Output of a DFT surrogate for materials that may not exist

Mn3Sr8Ge8 (C2, no. 5), (10-1) face by ML-r2SCAN => electron work function 2.57 eV
BePdMn (P4/mmm, no. 123), (100) face by ML-r2SCAN => electron work function 4.08 eV
NdGeH (Cmcm, no. 63), (001) face by ML-r2SCAN => electron work function 3.40 eV
V5Si4 (P4_12_12, no. 92), (110) face by ML-PBEsol => electron work function 4.80 eV
ScPdSn (F-43m), (331) surface by ML-r2SCAN => electron work function 3.98 eV
Ta4CuB (P4/mcc), (111) surface by ML-r2SCAN => electron work function 4.03 eV
Sn2Li3 (R3, no. 146), (0001) face by ML-r2SCAN => electron work function 3.24 eV
Pd5Li6Te (C2/m, no. 12), (30-1) face by ML-r2SCAN => electron work function 3.69 eV
Rh2NiTi (P6_3/mmc, no. 194), (10-12) face by ML-r2SCAN => electron work function 4.46 eV
Sc2Ag3 (I4/mmm, no. 139), (103) face by ML-r2SCAN => electron work function 3.59 eV
BiTa7P (C2/m, no. 12), (20-1) face by ML-r²SCAN+rVV10 => electron work function 4.15 eV
Ni9SbPt3 (P-1, no. 2), (010) face by ML-r2SCAN => electron work function 4.73 eV
VZr2C3 (P3m1, no. 156), (11-20) face by ML-r2SCAN => electron work function 3.47 eV
Sb7Te (R-3m, no. 166), (10-11) face by ML-r²SCAN+rVV10 => electron work function 4.46 eV
NiMnYGe2 (I-4m2, no. 119), (114) face by ML-r2SCAN => electron work function 3.98 eV
La2Si4Al3 (Cmce, no. 64), (041) face by ML-r2SCAN => electron work function 3.81 eV